ZnBeO$_{2}$ in P$\bar{4}$m2 / ML-DFT-HSE06 / electronic contribution to the dielectric constant: 3.39
Nd$_{3}$AgSnSe$_{7}$ in Cmc2$_{1}$ / ML-DFT-HSE06 / electronic contribution to the dielectric constant: 7.91
Ca$_{2}$GeSe$_{4}$ in Pnma / ML-DFT-r2SCAN / electronic contribution to the dielectric constant: 5.01
RbSrSiO3(OH) in P21 / ML-DFT-r2SCAN / ε$_{elec}$ from r2SCAN: 2.66
CuSc$_{3}$O$_{6}$ in Pnna / ML-DFT-HSE06 / electronic contribution to the dielectric constant: 5.13
CuScSnS$_{3}$ in Cmc2$_{1}$ / ML-HSE06, on the structure from r2SCAN+rVV10 / ε$_{∞}$ (HSE06): 9.1
RaWO$_{3}$ in C2/m / ML-DFT-r2SCAN / electronic contribution to the dielectric constant: 7.51
BaCa$_{2}$La$_{2}$In$_{2}$S$_{9}$ in P$\bar{1}$ / ML-DFT-r2SCAN / ε$_{elec}$ from r2SCAN: 5.34